These calculated values have been blurred a little, so none is exact

Within approximate HSE06, the first-neighbour pair formed by Nb on the Hf sublattice and the S-on-O substitution in monoclinic HfO2 (remark: a level of Nb_Hf–S_O may be missing) is found to have a binding energy associated with Nb_Hf(+1) + S_O(0) → Nb_Hf–S_O(+1) of 0.01 eV.

A vacant oxygen site in alpha-Al2O3 was studied in approximate HSE06, where its position of the +1/0 level above the VBM equals 3.85 eV.

Within approximate HSE06, the first-neighbour pair formed by a single As atom replacing Si and an extra C atom between lattice sites in 4H-SiC is found to have a transition level above valence band (+2/+1) of 0.89 eV.